Estimates for ideal, clean interfaces

| formula | functional | remark | work of separation [J/m²] |
|---|---|---|---|
| Ti5Si3(0001)/hexagonal Si3N4(0001) junction | ML-predicted r2SCAN+rVV10 | this method failed a lab check: work of separation | 3.78 |
| TaSi2(0001)/Pd(100) junction | ML-predicted r2SCAN+rVV10 | - | 4.68 |
| CoAl(110) on LaInO3(010) (orthorhombic perovskite structure) | ML-predicted r2SCAN+rVV10 | this method failed a lab check: a work of adhesion's change between two substrates | 2.37 |
| LaTaO4(001)/AgCl(110) junction | ML-predicted r2SCAN+rVV10 | - | 1.04 |